* cubic GeS (germanium monosulfide) (space group Fm-3m): ML-r2SCAN meta-GGA formation energy from the elements -0.12 eV atom⁻¹
* LaZn(110) on an yttrium fluoride (010) substrate: ML-r2SCAN+rVV10 with HSE06 band edges (remark: this method failed a lab check) electron barrier height 2.51 eV
* orthorhombic Ba3VO5 (space group Pnma): ML-r2SCAN+U estimated energy gap 1.10 eV
* LaCuO2(11-20) covered by niobium-germanium(110), lattice match 3: ML-r2SCAN+rVV10 (remark: this method failed a lab check) work of separation 2.43 J/m2
* monoclinic Ba5PbO6 (space group C2/m): ML-r2SCAN+rVV10 me* 0.68 mₑ
* InAl on amorphous Al2O3: ML-r2SCAN meta-GGA (remark: a learned potential made the glass; this method failed a lab check) metal gate effective work function 3.81 eV
* monoclinic Ca2LaOsO6 (space group P2_1/c): ML-HSE06 hybrid DFT estimated energy gap 2.42 eV
* triclinic Ca5ZrTeS7 (space group P-1): ML-HSE06 hybrid DFT ε_inf 5.78
* monoclinic ScTaO4 (scandium tantalate) (space group P2/c), O self-interstitial (O_{i}): ML-r2SCAN with HSE06 band edges (remark: further charges may be stable) (+1/0) charge transition level above the VBM 1.10 eV
* HfAlOxNy glass (Hf:Al = 64:36, O:N = 92:8): ML-r2SCAN+rVV10 (remark: a learned potential made the glass) Young's modulus 158 GPa
* niobium dihydride contact on diamond(111): ML-r2SCAN with HSE06 band edges (remark: this method failed a lab check) electron barrier height 4.37 eV
* cubic K3Ta4Te12 (space group Im-3m), neutral Te vacancy (V_{Te}), tellurium-rich environment: ML-r2SCAN meta-GGA formation enthalpy 0.88 eV
* monolayer phosphorene on Pt3Sn(111): ML-r2SCAN+rVV10 unrelaxed work of separation W_sep 2.09 J/m2
* tetragonal Ca3Al2Hf2SiO12 (space group I4_1/acd): ML-r2SCAN and HSE06 ε_inf 3.23
* Ge0.81Te0.14Al0.05O1.975 glass: ML-r2SCAN+rVV10 (remark: a learned potential made the glass) mass density 3.97 g/cc
* largely disordered RhTl on amorphous HfO2: ML-r2SCAN meta-GGA (remark: a learned potential made the glass; this method failed a lab check) metal gate effective work function 4.33 eV
* orthorhombic YBiSe3 (space group Pnma): ML-r2SCAN meta-GGA r2SCAN high-frequency relative permittivity 9.8
* orthorhombic K2HgCl4 (space group Cmmm): ML-r2SCAN+rVV10 estimated energy gap 3.04 eV
* rhombohedral K3Tl3Ru4O18 (space group R-3c): ML-r2SCAN meta-GGA (remark: without LO-TO splitting) highest optical phonon frequency at Γ 809 1/cm
* monoclinic ordered Mg0.5Zn0.5SnSb0.5P1.5 (space group C2), temperature: 300 K: ML-r2SCAN+rVV10 isotopically pure lattice thermal conductivity 12.2 W m⁻¹ K⁻¹
* Hf2AsN2 (space group R-3m), (10-14) surface: ML-r2SCAN meta-GGA specific surface energy 0.87 J/m2
* PdPb2 contact on c-BN(110): ML-r2SCAN meta-GGA γ_int 3.52 J/m2
* Ca3ZnON2 (space group P-62m): ML-r2SCAN meta-GGA B0 93 GPa
* monoclinic RbVO2(TeO4)·H2O (space group P2_1/c): ML-HSE06 hybrid DFT estimated energy gap 4.24 eV